Predictions of a model fitted to DFT for real and hypothetical materials (not first-principles results):

formula  symmetry  case  method  remark  result
GaSb0.875As0.125/Ga0.9375Al0.0625Sb heterostructure, (001) orientation, at the in-plane lattice constant of GaAs0.875P0.125  -  -  ML-HSE06 + SOC  this method failed a lab check  valence band step from Al0.0625Ga0.9375Sb to GaAs0.125Sb0.875 -0.07 eV
MgZnSeS  R3m  Al on Zn's site  ML-HSE06  further charges may be stable  (+/0) thermodynamic transition level above the valence band edge 3.01 eV